| compound | space group | method | solar absorptance αs (opaque) [%] |
|---|---|---|---|
| trigonal ZnCu2Pt3 | P-3m1, trigonal | ML-r²SCAN | 33.6 |
| cubic Au7Ag4TaSc4 | I-43m, cubic | ML-r²SCAN | 39.3 |
| SrInSi | P63/mmc | ML-r²SCAN | 55.6 |
| tetragonal AgRuPd2 | P4/mmm, tetragonal | ML-r²SCAN | 25.5 |
| YRh5Si2 | Immm | ML-r²SCAN | 37.8 |
| Sr4Al3 | R-3m | ML-r²SCAN | 44.3 |
| monoclinic La4TeSeS2 | P2/m, monoclinic | ML-r²SCAN | 47.2 |
| hexagonal In3Rh2Sc3 | P-62m, hexagonal | ML-r²SCAN+rVV10 | 38.1 |
| orthorhombic Ga2Ca3Si3 | Cmcm, orthorhombic | ML-r²SCAN | 51.8 |
| tetragonal AuZnBaSi | P4/nmm, tetragonal | ML-r²SCAN | 44.4 |
| Li2Zn8Sn | C2/m | ML-r²SCAN | 19.3 |
| tetragonal Ta2B | I4/mcm, tetragonal | ML-r²SCAN | 44.3 |
| monoclinic In3PtY3 | C2/m, monoclinic | ML-r²SCAN | 45.9 |
| orthorhombic AlZnPdSc | Cmmm, orthorhombic | ML-r²SCAN | 41.1 |
| tetragonal ordered Ba0.25Sr0.75Pd | P4/mmm, tetragonal | ML-r²SCAN | 43.7 |
| hexagonal Au3Rh2Fe3 | P-62m, hexagonal | ML-r²SCAN | 37.1 |